crystal  space group  case  functional  remark  result
Cu2Ge3Te2I4  P-3m1  interstitial H  an ML model of the study of a defect (r2SCAN, against HSE06's band edges)  further charges may be stable  formation energy of the defect with the Fermi level at mid-gap, under growth conditions that favour it 1.38 eV
hexagonal LaSeF(10-12)/monoclinic Ga₂O₃(100) junction  -  -  ML-r2SCAN+rVV10  this method failed a lab check  work of separation W_sep 0.76 J/m2
Bi₅SnPt₃  No. 10  -  ML-r2SCAN+rVV10  -  Drude plasma frequency 4.02 eV
Y₇AcSi₃Ge  No. 166  -  ML-DFT-r2SCAN  -  compression modulus 57 GPa
ordered Cs₀.₅K₀.₅NaAgP  No. 172  -  ML-r2SCAN+rVV10  -  me* 0.31 m_0
WHf₂CaO₈  No. 65  -  ML-DFT-HSE06  -  ion-clamped dielectric constant 4.26
Pm-3m Cu3Au(100) on P3221 SiO2(10-10)  -  -  ML-r2SCAN+rVV10  this method failed a lab check  work of separation W_sep 2.28 J/m2
Zn₇Pt₆  No. 71  (110) slab  ML-DFT-r2SCAN  -  surface energy 1.34 J/m2
RuZn3 on Si(111)  -  -  ML-DFT-r2SCAN  -  interfacial energy σ 0.57 J/m2
W₃Pd₆Ir₆Cu₂Cr₄  No. 12  -  ML-r2SCAN+rVV10, quasi-harmonic to first order  -  average linear CTE at 300 K (r2SCAN) 8.2 ×10⁻⁶ K⁻¹
Ti2ON2  Cmc21  -  ML-r2SCAN+U+rVV10  -  formation enthalpy -2.10 eV/atom
Pd₅SrAs₂  No. 71  -  ML-DFT-r2SCAN  -  predicted energy band gap 0.00 eV
Ru(0001)/1L α-In₂Se₃ (tetrahedral In down) contact  -  -  ML-r2SCAN+rVV10 with HSE06 band edges  this method failed a lab check  n-type Schottky barrier height 0.15 eV
Ru(10-10)/1L PtSe₂ contact  -  -  ML-r2SCAN+rVV10 with HSE06 band edges  this method failed a lab check  n-type Schottky barrier height 1.32 eV
crystalline TiWC₂ deposited on amorphous ZrO₂  -  -  ML-DFT-r2SCAN  a learned potential made the glass  ideal work of separation with unrelaxed surfaces 1.63 J/m2
C₈H₁₆N₂O₃  No. 2  (01-3) slab  ML-r2SCAN+rVV10  -  surface energy 0.16 J/m2
LiSrMnF8  P1  -  ML-r2SCAN+U  -  hole effective mass mp* 12.7 m_0
Sc2AgZn2  P4/mbm  Ag migration by the interstitial mechanism, path: the easiest  ML-r2SCAN on a learned potential's paths  -  migration energy 0.24 eV
ThNiBa₂O₆  No. 194  Th interstitial (Thᵢ), at the chemical potential limit most favorable to the defect  ML-r2SCAN+rVV10 with HSE06 band edges  further charges may be stable  formation energy with the Fermi level at midgap 5.84 eV
Ni–Al metallic glass (63 at.% Ni and 37 at.% Al)  -  -  ML-DFT-r2SCAN  a learned potential made the glass  mass density ρm 6.68 g/cm3
zircon-type ErAsO₄  -  Zr atom occupying an Er lattice site (Zr_Er)  ML-DFT-HSE06  further charges may be stable; 4f levels left out  (0/+1) donor level above the valence band 4.72 eV
In₃Ta  No. 221  -  ML-DFT-r2SCAN  -  ρ(300 K) 28.7 micro-ohm cm
Ga₂Ca₅N₄  No. 64  (100) slab  ML-DFT-r2SCAN  -  H adsorption energy (r2SCAN) -1.00 eV
V₂Cu₂BaO₈  No. 147  -  ML-r2SCAN and HSE06  -  ion-clamped dielectric constant 3.63